Calculated results with some random noise added

We ran approximate HSE06 on substitutional S on the O site next to a single Ca atom replacing Hf in monoclinic HfO2 and found that its stabilization energy of the pair in Ca_Hf(-2) + S_O(+4) → Ca_Hf–S_O(+2) is 2.69 eV.

When a nearest-neighbor pair of substitutional nitrogen on the oxygen sublattice and a N_O substitution in monoclinic ZrO2 is calculated with approximate HSE06, the binding energy of the +2 complex is 3.2 eV.

We ran approximate HSE06 on a complex of S on the C site and a F atom at an interstitial site in 4H-SiC in P63mc and found that its pair binding energy (S_C(+2) + F_i(+1) → S_C–F_i(+3)) is -0.75 eV.

When C at a site normally held by Al paired with Ga occupying one Al site at nearest-neighbour distance in α-Al2O3 in R-3c is calculated with approximate HSE06, the association energy for C_Al(+3) + Ga_Al(0) → C_Al–Ga_Al(+3) is 0.08 eV.

We ran approximate HSE06 on a H_i interstitial beside the O vacancy in zircon, ZrSiO4 (remark: the atom fills the vacancy) and found that its stabilization energy of the pair in v_O(0) + H_i(+1) → v_O–H_i(+1) is 1.81 eV.

When C occupying one O site with the In-on-Ga substitution as its nearest neighbour in β-Ga2O3 in C2/m is calculated with approximate HSE06 (remark: C_O–In_Ga(+4) may not be converged), the fixed-charge binding energy for C_O(+4) + In_Ga(0) → C_O–In_Ga(+4) is -0.54 eV.

When Cl on Se's site next to a vacancy of Se in bulk 2H-WSe2 is calculated with approximate HSE06, the binding energy (positive if they attract) (Cl_Se(+1) + v_Se(-1) → Cl_Se–v_Se(0)) is 0.06 eV.

We ran approximate HSE06 on a nearest-neighbor pair of a V_Zn vacancy and Na substituting for Zn in wurtzite ZnO (remark: the host may rearrange around Na_Zn–v_Zn(0); a level of Na_Zn may be missing) and found that its binding energy for E_F pinned at the valence band's top is 1.26 eV.

When the nearest-neighbour configuration of C occupying one Si site and a single N vacancy in β-Si3N4 is calculated with approximate HSE06 (remark: C_Si–v_N can rearrange into a lower defect), the stabilization energy of the pair in C_Si(0) + v_N(0) → C_Si–v_N(0) is 3.05 eV.

We ran approximate HSE06 on the Cl-on-S substitution and a vacancy left by a missing S atom side by side in bulk 2H-WS2 and found that its binding energy (positive if they attract) (Cl_S(+1) + v_S(0) → Cl_S–v_S(+1)) is 0.54 eV.

We ran approximate HSE06 on P on the Si site beside Hf at a Si site in alpha-quartz SiO2 in P3221 and found that its neutral complex dissociation energy is 0.78 eV.

When the La-on-Zr substitution directly beside substitutional N on the O site in Hf0.5Zr0.5O2 in hafnia's polar orthorhombic form, with Hf and Zr in alternate (001) planes is calculated with approximate HSE06, the Fermi-level-dependent binding energy at the conduction band's bottom is -0.19 eV.

When substitutional Sb on the Si sublattice paired with Sn at a Ge site in zinc-blende SiGe in F-43m (an ordered alloy) is calculated with approximate HSE06 (remark: Sn_Ge(0) can rearrange into a lower defect), the binding energy at E_F = the conduction band's bottom is 0.05 eV.

When interstitial O and Si occupying one Y site on neighbouring sites in bixbyite Y2O3 is calculated with approximate HSE06 (remark: the host may rearrange around Si_Y–O_i(0)), the binding energy (positive if they attract) (between neutral defects) is 3.02 eV.

When the first-neighbour pair formed by F on the O sublattice and the Sc_Mg substitutional defect in MgO in Fm-3m is calculated with approximate HSE06, the binding energy (positive if they attract) (between neutral defects) is 0.1 eV.

We ran approximate HSE06 on a nearest-neighbor pair of a F atom at an interstitial site and Pt in place of one Si atom in diamond cubic Si in Fd-3m and found that its binding energy of the +1 complex is 0.89 eV.